Output of a DFT surrogate for materials that may not exist (not simulated directly)

Within ML-r2SCAN, the TiRe/H-terminated diamond(111) contact is found to have an interface energy of 1.29 J/m².

Within ML-r2SCAN, the RuO$_{2}$/In$_{2}$AsP(001) contact is found to have an interface energy of -1.58 J/m².

the Pd$_{5}$In$_{3}$/InAlAs$_{2}$(001) contact was studied in ML-r2SCAN, where its interface energy equals 0.81 J/m².

the HfNi$_{2}$Si$_{2}$/diamond(100) contact was studied in ML-r2SCAN, where its interface energy equals 3.89 J/m².

Within ML-r2SCAN, the V$_{3}$Ir/α-Ga$_{2}$O$_{3}$(0001) contact is found to have an interface energy of -0.08 J/m².

the Ta$_{2}$Si/H-terminated diamond(111) contact was studied in ML-r2SCAN, where its interface energy equals 1.62 J/m².

Within ML-r2SCAN, HfAl3 on GaSb(001) is found to have an interface energy of 1.09 J/m².

Within ML-r2SCAN, the V$_{3}$Pd/GaAs(110) contact is found to have an interface energy of 0.69 J/m².

Within ML-r2SCAN, the PtSi/Ga$_{2}$AsSb(001) contact is found to have an interface energy of 0.52 J/m².

Within ML-r2SCAN, the IrSi/Ge(111) contact is found to have an interface energy of 0.99 J/m².

Within ML-r2SCAN, Ni3B on SiGe(110) is found to have an interface energy of 0.31 J/m².

Within ML-r2SCAN, the NiGe/InGaP$_{2}$(001) contact is found to have an interface energy of 0.96 J/m².

the TaIr/3C-SiC(100) contact was studied in ML-r2SCAN, where its interface energy equals 1.68 J/m².

V3Pd on 4H-SiC(0001) was studied in ML-r2SCAN, where its interface energy equals 1.42 J/m².

MoN on Si(111), with segregated In was studied in ML-r2SCAN, where its interface energy equals -2.59 J/m².

the Ta$_{5}$Si$_{3}$/CdSe(000-1) contact was studied in ML-r2SCAN, where its interface energy equals 1.05 J/m².

Mo2B on diamond(111) was studied in ML-r2SCAN, where its interface energy equals 3.79 J/m².

Within ML-r2SCAN, the ScGa$_{2}$/β-Ga$_{2}$O$_{3}$(100) contact is found to have an interface energy of -1.46 J/m².

the HfRh/F-terminated diamond(110) contact was studied in ML-r2SCAN, where its interface energy equals -3.85 J/m².

Within ML-r2SCAN, the ZrNi$_{2}$Si$_{2}$/AlP(001) contact is found to have an interface energy of 1.04 J/m².

Ti2AlN on Ge(111) was studied in ML-r2SCAN, where its interface energy equals -0.57 J/m².

Within ML-r2SCAN, the TaPd$_{3}$/InAlP$_{2}$(001) contact is found to have an interface energy of 0.49 J/m².

Within ML-r2SCAN, the TiCu$_{2}$Al/Si(100) contact is found to have an interface energy of 0.95 J/m².

PdSb2 on BAs(001) was studied in ML-r2SCAN, where its interface energy equals 0.88 J/m².